Rough figures, taken from calculations and perturbed at random

| Formula | Symmetry | System | Theory | Remark | Result |
|---|---|---|---|---|---|
| cubic Y$_{2}$O$_{3}$ | - | hafnium replacing yttrium neighboring zirconium replacing yttrium | approximate HSE06 hybrid DFT | - | transition level above valence band (0/-1) 5.35 eV |
| 2H-WS$_{2}$ | P6$_{3}$/mmc, hexagonal | carbon replacing sulfur neighboring nitrogen replacing sulfur | approximate HSE06 hybrid DFT | C_S–N_S(-2) has its parts in two layers; C_S–N_S(-3) has its parts in two layers; at or just beyond a band edge in HSE06 | transition level above valence band (-2/-3) 1.31 eV |
| β-Si$_{3}$N$_{4}$ | - | oxygen replacing nitrogen neighboring a vacancy on the nitrogen sublattice | approximate HSE06 hybrid DFT | - | transition level above valence band (+2/0) 1.84 eV |
| zinc-blende GaAs | F-43m | vacancy of As next to a vacancy of Ga | approximate HSE06 hybrid DFT | - | transition level above valence band (0/-2) 1.25 eV |
| tetragonal rutile SnO$_{2}$ | - | indium replacing tin | approximate HSE06 hybrid DFT | - | transition level above valence band (+1/0) -0.02 eV |
| zincblende ZnS | F$\bar{4}$3m, cubic | chlorine replacing sulfur neighboring sodium replacing zinc | approximate HSE06 hybrid DFT | - | binding energy (positive if they attract) (between neutral defects) 4.05 eV |
| monoclinic ZrO$_{2}$ | P2$_{1}$/c, monoclinic | scandium replacing zirconium | approximate HSE06 hybrid DFT | - | transition level above valence band (0/-1) 0.5 eV |
| CuAu-I ordered In$_{0.5}$Ga$_{0.5}$As | P$\bar{4}$m2, tetragonal | tellurium replacing arsenic neighboring a vacancy on the gallium sublattice, an ordered alloy | approximate HSE06 hybrid DFT | v_Ga can rearrange into a lower defect | binding energy (positive if they attract) (Te_As(+1) + v_Ga(-2) → Te_As–v_Ga(-1)) 0.98 eV |
| monoclinic InGaZnO$_{4}$ | P2/m, monoclinic | aluminum replacing zinc neighboring a vacancy on the zinc sublattice, an ordered alloy | approximate HSE06 hybrid DFT | - | binding energy (positive if they attract) (Al_Zn(+1) + v_Zn(-2) → Al_Zn–v_Zn(-1)) 0.86 eV |
| beta-Ga$_{2}$O$_{3}$ | - | silicon replacing gallium neighboring a hydrogen interstitial | approximate HSE06 hybrid DFT | - | binding energy (positive if they attract) (Si_Ga(+1) + H_i(+1) + 2 e⁻ → Si_Ga–H_i(0)) 0.26 eV |
| hexagonal La$_{2}$O$_{3}$ | - | germanium replacing lanthanum neighboring yttrium replacing lanthanum | approximate HSE06 hybrid DFT | Ge_La–Y_La(-1) has rearranged away from the named sites; the host may rearrange around Ge_La–Y_La(-1); the host may rearrange around Ge_La–Y_La(-3) | transition level above valence band (-1/-3) 4.38 eV |
| bixbyite In$_{2}$O$_{3}$ | - | germanium replacing indium neighboring titanium replacing indium | approximate HSE06 hybrid DFT | - | binding energy (positive if they attract) (Fermi level at mid-gap) -0.18 eV |
| HfSiO4 | I41/amd | O vacancy | approximate HSE06 hybrid DFT | - | transition level above valence band (0/-2) 6.29 eV |
| HfZrO4 | Pc | Al on Zr's site next to W on Hf's site, an ordered alloy | approximate HSE06 hybrid DFT | - | transition level above valence band (+2/+1) 0.72 eV |
| quartz (SiO$_{2}$) | P3$_{2}$21, trigonal | arsenic replacing silicon neighboring sulfur replacing oxygen | approximate HSE06 hybrid DFT | - | binding energy (positive if they attract) (As_Si(+1) + S_O(0) → As_Si–S_O(+1)) 0.67 eV |
| zinc-blende GaP | F-43m | Zn on Ga's site next to a vacancy of P | approximate HSE06 hybrid DFT | v_P can rearrange into a lower defect | binding energy (positive if they attract) (Zn_Ga(-1) + v_P(+3) → Zn_Ga–v_P(+2)) 1.21 eV |
| cubic C | Fd$\bar{3}$m, cubic | substitutional phosphorus atom neighboring a substitutional sulfur atom | approximate HSE06 hybrid DFT | - | binding energy (positive if they attract) (between neutral defects) 0.72 eV |
| sinoite (Si$_{2}$N$_{2}$O) | - | aluminum replacing silicon neighboring an oxygen antisite on the nitrogen site | approximate HSE06 hybrid DFT | the host may rearrange around Al_Si–O_N(-2) | transition level below conduction band (0/-2) 1.64 eV |
| monoclinic HfO$_{2}$ | - | fluorine replacing oxygen neighboring nitrogen replacing oxygen | approximate HSE06 hybrid DFT | - | binding energy (positive if they attract) (between neutral defects) 4.91 eV |
| wurtzite GaN | - | gallium–nitrogen divacancy | approximate HSE06 hybrid DFT | - | transition level above valence band (-1/-2) 1.36 eV |
| alpha-Al2O3 | R-3c | Si on Al's site next to interstitial H | approximate HSE06 hybrid DFT | Si_Al–H_i(-2) has rearranged away from the named sites | binding energy (positive if they attract) (Si_Al(-1) + H_i(-1) → Si_Al–H_i(-2)) 1.93 eV |
| cubic AlAs | F$\bar{4}$3m, cubic | interstitial manganese diffusion, zinc-blende, charge state +2, unpaired electrons: 5 | approximate r2SCAN meta-GGA | - | migration barrier (in all three dimensions) 1.08 eV |
| wurtzite AlN | P6$_{3}$mc, hexagonal | silicon replacing aluminum neighboring zirconium replacing aluminum | approximate HSE06 hybrid DFT | - | binding energy (positive if they attract) (Fermi level at the valence band's top) -0.3 eV |
| h-BN | P63/mmc | C on B's site next to C on B's site | approximate HSE06 hybrid DFT | - | binding energy (positive if they attract) (Fermi level at mid-gap) -1.06 eV |